Compound  Method  Interface energy [J/m²]
Au3Cu/β-Ga2O3(100) interface  ML-r2SCAN  1.43
FeCo2Si/4H-SiC(0001) interface  ML-r2SCAN  3.03
CuTe/Si(001) interface, with Ga segregation  ML-r2SCAN  0.48
RuB2/4H-SiC(000-1) interface  ML-r2SCAN  1.81
Cu2Sb/InGaP2(001) interface  ML-r2SCAN  0.51
Li/GaP(110) interface  ML-r2SCAN  -2.48
Na/β-Ga2O3(-201) interface  ML-r2SCAN  -2.64
VZn3/GaN(10-10) interface  ML-r2SCAN  1.52
Pt7Cu/GaN(0001) interface  ML-r2SCAN  0.32
RuGa/GaN(10-10) interface  ML-r2SCAN  1.66
Hf3Si2/SiGe(001) interface  ML-r2SCAN  1.02